# Estimates from a network trained on simulations for materials that may not exist (not calculations)

Task: estimate the ML-r²SCAN+rVV10 result for cubic CsF(100) on top of hexagonal perovskite Ba5Nb4O15(0001) (remark: this method failed a lab check).
Answer: separation work 0.6 J m-2

Task: estimate the ML-HSE06 on a learned potential's paths result for oxygen vacancy migration in SrBiO2I (Cmcm, #63) (ion charge: -2, path: the easiest).
Answer: migration energy 0.5 eV

Q: What does an ML model of the study of a defect (r²SCAN+rVV10, against HSE06's band edges) give for tin incorporated on the antimony sublattice (Sn(Sb)) in antimony(III) telluride (R-3m, #166) (remark: further charges may be stable)?
A: The defect formation energy E_f (EF at midgap, most favorable chemical potentials) is -0.2 eV.

Q: What does ML-hybrid DFT (HSE06) give for amorphous Ge-La-Mg-O-N (cation ratio Ge:La:Mg = 79:13:8, N/(N+O) = 0.07) (remark: a learned potential made the glass)?
A: The predicted energy gap including band tails is 4.2 eV.

Q: What does ML-r²SCAN with HSE06 band edges give for carbon incorporated on the antimony sublattice (C(Sb)) in Sr3Ga3SbSi2O14 (P321, #150) (in the growth that favours it most) (remark: further charges may be stable)?
A: The defect formation enthalpy with the Fermi energy at midgap is 2.5 eV.

Task: estimate the ML-hybrid DFT (HSE06) result for CdSi2O5 (Pbam).
Answer: high-frequency dielectric constant 3.4

Q: What does ML-HSE06 with spin–orbit coupling give for In0.6875Al0.3125As0.375P0.625/In0.125Al0.625Ga0.25As0.3125Sb0.6875 on GaSb(001) (remark: this method failed a lab check)?
A: The barrier height for holes going from In0.6875Al0.3125As0.375P0.625 to In0.125Al0.625Ga0.25As0.3125Sb0.6875 is -0.4 eV.

Q: What does an ML model of a learned potential give for amorphous Ge0.55Al0.45Ox?
A: The specific mass is 3.3 g/cm³.

Task: estimate the ML-DFT (r2SCAN) result for Al3Zr on amorphous HfO2 (remark: a learned potential made the glass; this method failed a lab check).
Answer: EWF 3.5 eV

Task: estimate the ML-r²SCAN+rVV10 result for C12H22CoN4O6 (P-1, #2).
Answer: effective mass of a hole (m*h) 24 m_0

Q: What does ML-DFT (r2SCAN) give for TiZn7 (Fm-3m, #225)?
A: The compression modulus is 99 GPa.

Task: estimate the ML-DFT (r2SCAN) result for KLa2AlTa2O10 (C2/c, #15).
Answer: electron effective mass 1.2 m_0